| Compound | Symmetry | Case | Functional | Remark | Result |
|---|---|---|---|---|---|
| FeNi2Cu | I41md | (110) surface | ML-RPBE | - | RPBE adsorption energy of H -0.4 eV |
| interface of BaTiO3 with K0.5Ag0.5Nb0.25Sb0.75O3 on AgTa0.25Sb0.75O3(001) | - | - | an ML model of a dielectric-dependent hybrid + spin-orbit coupling | this method failed a lab check | CBM of K0.5Ag0.5Nb0.25Sb0.75O3 relative to BaTiO3 -0.6 eV |
| Sc4Ni2CuGa | R-3m | (10-14) surface | ML-r2SCAN meta-GGA | - | E_surf 1.5 J m⁻² |
| C12H14I2N2 | P21/c | - | ML-r²SCAN+rVV10 | - | effective mass (holes) 4 m_e |
| CuZn2InS4 | I-42m | N substituting for S (N_S) | ML-r²SCAN with HSE06 band edges | further charges may be stable | (0/-) defect level above the top of the valence band 0.7 eV |
| Sr6Y2Al4O15 | C2 | Mn replacing Y | ML-HSE06 hybrid DFT | further charges may be stable | (+/0) defect level above the top of the valence band 1.3 eV |
| AgAlSe2 | I-42d | (102) surface, from the bulk band edges | ML-HSE06 hybrid DFT | - | ionization potential (IP) 6.4 eV |
| film of NiAs2 on CdTe(110) | - | - | ML-r2SCAN meta-GGA | - | interfacial energy σ 1.0 J m⁻² |